Surrogate-model predictions

crystal; system; theory; binding energy of the complex (positive means attraction) for (Mn_i-O_i)⁰ formed from Mn_i²⁺ + O_i²⁻ [eV]
m-HfO2; native O interstitial complexed with interstitial Mn; estimated hybrid DFT (HSE06); 1.59